* K₂PbGeCl₆ (R3): ML-r2SCAN+rVV10 (remark: without LO-TO splitting) maximum zone-center phonon frequency (no LO-TO splitting) 260 1/cm
* Nb6C5 on Ge(110): ML-r2SCAN meta-GGA interface energy 1.10 J/m2
* (001)-oriented Hf₆In₃P₃N₅ surface (P4̄m2): ML-r2SCAN meta-GGA adsorption energy of CO calculated with the r²SCAN functional -0.25 eV
* CsNaS (P6₃/mmc): ML-r2SCAN meta-GGA formation energy from the elements -1.26 eV per atom
* a-Te₁₇S₈₃ (at.%): ML-HSE06 hybrid DFT (remark: a learned potential made the glass) estimated band gap Eg excluding band-tail states 2.33 eV
* Sr-terminated SrHfO₃ (101) with a Cu (001) overlayer: ML-r2SCAN+rVV10 with HSE06 band edges φBn 2.40 eV
* La₆Am₃As₅H₂O₈ (Pmm2): ML-r2SCAN meta-GGA estimated VBM–CBM gap 0.00 eV
* La₅In₇ (C2/m): ML-r2SCAN meta-GGA estimated VBM–CBM gap 0.00 eV
* BaCa₂Sc₂N₄ (Cm): ML-r2SCAN meta-GGA optical permittivity ε_opt 6.23
* Na2CeMnO4 (I-4m2): ML-r2SCAN+U valence-band hole effective mass 4.0 m₀
* Sr15Ga7Ir14W14 (P1): ML-r2SCAN meta-GGA formation energy from the elements -0.33 eV per atom
* (110)-oriented CaBiGaB₂O₇ surface (Cmm2): ML-r2SCAN+U surface energy 0.88 J/m2
* plumbous oxide (P4/nmm), Pr substituting for Pb, in the growth regime where the defect forms most readily: ML-r2SCAN+rVV10 with HSE06 band edges (remark: further charges may be stable) E_form (EF at midgap) 1.17 eV
* (310)-oriented Mg₂Ga₂PN₅ surface (Cmc2₁): ML-r2SCAN+rVV10 surface energy 2.00 J/m2
* VTiN₂ (R3̄m): ML-r2SCAN meta-GGA (remark: without LO-TO splitting) maximum zone-center phonon frequency (no LO-TO splitting) 615 1/cm
* ZnGe(BO3)2 (R-3), (10-14) surface: ML-r2SCAN+U ionization potential 7.67 eV
* Ba₃Nb₂O₂(PO₄)₄ (P1̄), Ni(Nb) center, growth conditions giving the lowest defect formation energy: ML-r2SCAN with HSE06 band edges (remark: further charges may be stable) E_form (EF at midgap) 2.21 eV
* (001)-oriented TiGe surface (Pnma): ML-BEEF-vdW, on RPBE's structures E_ads of HCOO (BEEF-vdW) -2.25 eV
* (210)-oriented SmTl₃ surface (Pm3̄m): ML-r2SCAN meta-GGA surface energy 0.70 J/m2
* Ba3WO6 (P-1): ML-HSE06 hybrid DFT optical permittivity ε_opt 3.87
* W(110) on CuAlO2(01−12) (delafossite structure): ML-r2SCAN+rVV10 with HSE06 band edges φBn 1.86 eV
* R-3 Ba2BiSbO6(01-12) on R-3m B(11-20): ML-r2SCAN+rVV10 with HSE06 band edges hole barrier from Ba₂BiSbO₆ into B -1.90 eV
* a-Al₀.₆Ho₀.₄O₁.₅/SiGe stack: ML-r2SCAN with hybrid band edges (remark: a learned potential made the glass; this method failed a lab check; 4f levels left out) ΔEc (barrier for electrons) 2.21 eV
* FrAmTe₂ (R3̄m): ML-r2SCAN+rVV10 shear elastic modulus 13.2 GPa
* K₅Ba₃Bi₄Hf₄O₂₄ (P4̄2m), V(O)⁰ center, under oxygen-rich conditions: ML-r2SCAN meta-GGA E_f 0.17 eV
* ScGeSe₃ (P3̄1m), single Ge ↔ Sc site swap, charge: 0: ML-r2SCAN+rVV10 formation energy of a close antisite pair 2.05 eV
* Al24SnGe4TcO48 (P2): ML-r2SCAN meta-GGA formation energy from the elements -2.93 eV per atom
* CuSiAg₃Ge₃S₁₀ (P1): ML-r2SCAN meta-GGA ion-clamped dielectric constant (r²SCAN) 6.60
* (21̄1̄2)-oriented Sr₃Ga₈NiIr surface (P3̄1m): ML-r2SCAN meta-GGA vacuum work function 3.37 eV
* GdY₃NiOsIO₁₂ (P2₁/m): ML-HSE06 hybrid DFT optical permittivity ε_opt 4.79
* tetragonal Cu₂CdGeTe₄ (001)/tetragonal CuBSe₂ (101) heterojunction, lattice match 2: ML-r2SCAN+rVV10 with HSE06 band edges hole barrier from Cu₂CdGeTe₄ into CuBSe₂ 0.28 eV
* CaFe₃RhO₈ (Cm): ML-HSE06 hybrid DFT optical permittivity ε_opt 7.62